Surrogate-model predictions

{"formula": "zinc blende ZnS", "case": "fluorine-copper pair (F_S–Cuᵢ)", "xc": "estimated HSE06", "E_bind (neutral defects, > 0 is attractive) [eV]": 2.04}
{"formula": "wurtzite gallium mononitride", "case": "vacancy-sodium pair (V_Ga–Naᵢ)", "xc": "ML-HSE06", "E_bind (neutral defects, > 0 is attractive) [eV]": 3.5}
{"formula": "quartz (silicon(IV) oxide)", "sg": "P3₂21", "case": "boron-chromium pair (B_Si–Crᵢ)", "xc": "ML-predicted HSE06", "E_bind (p-type limit, EF = Ev, > 0 is attractive) [eV]": 1.61}
{"formula": "zinc blende gallium monoarsenide", "case": "silicon-tellurium pair (Si_Ga–Te_As)", "xc": "ML-HSE06", "E_bind (Si_Ga[+1] + Te_As[+1] + 2 e⁻ ⇌ (Si_Ga-Te_As)[0], > 0 is attractive) [eV]": -0.25}
{"formula": "cubic gallium(III) antimonide", "case": "carbon-hydrogen pair (C_Sb–Hᵢ)", "xc": "ML-predicted HSE06", "E_bind (C_Sb[−1] + Hᵢ[+1] ⇌ (C_Sb-Hᵢ)[0], > 0 is attractive) [eV]": 1.33}
{"formula": "bixbyite diindium trioxide", "case": "molybdenum-beryllium pair (Mo_In–Beᵢ)", "xc": "surrogate HSE06", "E_bind (Mo_In[+1] + Beᵢ[+2] ⇌ (Mo_In-Beᵢ)[+3], > 0 is attractive) [eV]": -0.71}
{"formula": "cubic boron monoarsenide", "case": "indium-chlorine pair (In_B–Clᵢ)", "xc": "surrogate HSE06", "E_bind (neutral defects, > 0 is attractive) [eV]": 0.3}
{"formula": "2H-moly disulfide", "case": "boron-selenium pair (B_Mo–Se_S)", "xc": "ML-HSE06", "E_bind (B_Mo[−3] + Se_S[0] ⇌ (B_Mo-Se_S)[−3], > 0 is attractive) [eV]": 0.08}
{"formula": "indium gallium zinc oxide", "sg": "P2/m", "case": "zinc-manganese pair (Zn_Ga–Mnᵢ), ordered alloy", "xc": "ML-HSE06", "E_bind (neutral defects, > 0 is attractive) [eV]": 2.9}
{"formula": "A-type lanthanum sesquioxide", "case": "zinc-zirconium pair (Zn_La–Zr_La)", "xc": "ML-estimated HSE06", "E_bind (Zn_La[+1] + Zr_La[+1] ⇌ (Zn_La-Zr_La)[+2], > 0 is attractive) [eV]": 0.4}
{"formula": "theta-aluminum(III) oxide", "sg": "C2/m", "case": "phosphorus-nickel pair (P_O–Niᵢ)", "xc": "estimated HSE06", "E_bind (P_O[+1] + Niᵢ[+2] ⇌ (P_O-Niᵢ)[+3], > 0 is attractive) [eV]": -0.03}
{"formula": "wurtzite beryllium monoxide", "sg": "P6₃mc", "case": "nitrogen-nitrogen pair (Nᵢ–Nᵢ)", "xc": "ML-HSE06", "E_bind (Nᵢ[−3] + Nᵢ[−1] ⇌ (Nᵢ-Nᵢ)[−4], > 0 is attractive) [eV]": -0.29}
{"formula": "C-type scandium sesquioxide", "case": "gallium-sodium pair (Ga_Sc–Naᵢ)", "xc": "ML-HSE06", "E_bind (n-type limit, EF = Ec, > 0 is attractive) [eV]": 0.79}
{"formula": "zinc blende SiGe", "case": "bismuth-vacancy pair (Bi_Ge–V_Si), ordered alloy", "xc": "ML-predicted HSE06", "E_bind (p-type limit, EF = Ev, > 0 is attractive) [eV]": 0.83}
{"formula": "hafnium(IV) oxide", "sg": "Pca2₁", "case": "calcium-cadmium pair (Ca_Hf–Cd_Hf)", "xc": "ML-HSE06", "E_bind (Ca_Hf[0] + Cd_Hf[+1] ⇌ (Ca_Hf-Cd_Hf)[+1], > 0 is attractive) [eV]": 0.86}
{"formula": "zinc blende aluminium arsenide", "sg": "F4̄3m", "case": "silicon-manganese pair (Si_Al–Mnᵢ)", "xc": "ML-HSE06", "E_bind (n-type limit, EF = Ec, > 0 is attractive) [eV]": 0.34}
{"formula": "α-calcium difluoride", "case": "oxygen-scandium pair (O_F–Sc_Ca)", "xc": "surrogate HSE06", "E_bind (O_F[−1] + Sc_Ca[+1] ⇌ (O_F-Sc_Ca)[0], > 0 is attractive) [eV]": 1.24}
{"formula": "wurtzite aluminium nitride", "sg": "P6₃mc", "case": "arsenic-arsenic pair (As_N–As_N)", "xc": "surrogate HSE06", "E_bind (As_N[+1] + As_N[+2] ⇌ (As_N-As_N)[+3], > 0 is attractive) [eV]": 0.98}
{"formula": "3C-SiC", "sg": "F-43m", "case": "Re on C's site next to interstitial F", "xc": "ML-estimated HSE06", "E_bind (neutral defects, > 0 is attractive) [eV]": 3.49}
{"formula": "h-boron nitride", "sg": "P6₃/mmc", "case": "carbon-chromium pair (Cᵢ–Crᵢ)", "xc": "ML-estimated HSE06", "E_bind (neutral defects, > 0 is attractive) [eV]": 4.22}
{"formula": "β-trisilicon tetranitride", "case": "magnesium-tellurium pair (Mg_Si–Te_N)", "xc": "ML-estimated HSE06", "E_bind (neutral defects, > 0 is attractive) [eV]": 6.68}
{"formula": "wurtzite ZnO", "sg": "P63mc", "case": "Mo on Zn's site next to Si on Zn's site", "xc": "ML-estimated HSE06", "E_bind (Mo_Zn[+1] + Si_Zn[+2] + e⁻ ⇌ (Mo_Zn-Si_Zn)[+2], > 0 is attractive) [eV]": -0.29}
{"formula": "sphalerite-type cadmium(II) telluride", "case": "scandium-selenium pair (Sc_Cd–Se_Te)", "xc": "ML-predicted HSE06", "E_bind (n-type limit, EF = Ec, > 0 is attractive) [eV]": 0.08}
{"formula": "cubic yttrium sesquioxide", "case": "calcium-selenium pair (Ca_Y–Se_O)", "xc": "surrogate HSE06", "E_bind (Ca_Y[−1] + Se_O[0] ⇌ (Ca_Y-Se_O)[−1], > 0 is attractive) [eV]": 0.29}